Properties predicted by machine learning for possibly hypothetical materials (not first-principles results).

[ML-r²SCAN] Pd2Sn3 (P-3m1), (01-12) face: work function = 4.45 eV
[ML-r²SCAN] MoY31P32 (P1): estimated band gap = 0.19 eV
[ML-r2SCAN+rVV10] amorphous ZnO–In2O3–HfO2 (62.2 mol% ZnO, 22 mol% In2O3, 15.9 mol% HfO2) (remark: a learned potential made the glass): formation energy = -1.99 eV/atom
[ML-HSE] K3SbSe4 (R3c), Se_{i} (remark: further charges may be stable): transition level above valence band (+1/0) = 0.44 eV
[ML-r2SCAN+rVV10 with HSE06 band edges] tetragonal Ba2PbO4(001) on tetragonal ScVO4(100): valence offset (film less substrate) = 1.66 eV
[ML-r2SCAN+rVV10] hexagonal Ti(10-10) on a hexagonal Mg(0001) substrate (remark: this method failed a lab check): work of separation = 2.44 J/m²
[ML-r²SCAN] Cs2HgSnS4 (P21/c): bulk modulus = 15.7 GPa
[ML-r²SCAN] S in Al at 400 K: free energy of segregation to grain boundaries = -1.10 eV
[ML-r2SCAN+rVV10] Ta(100)/ML ZrS2 junction: unrelaxed work of separation = 3.28 J/m²
[ML-HSEsol] La2GaLuO6 (R-3): estimated band gap = 6.29 eV
[ML-r²SCAN] Ca4Yb9Y12Mg3Ag4 (P4/mmm): energy of formation = -0.08 eV/atom
[ML-r2SCAN with HSE06 band edges] Sc2Sb on Ge(111) (remark: this method failed a lab check): electron barrier = 0.37 eV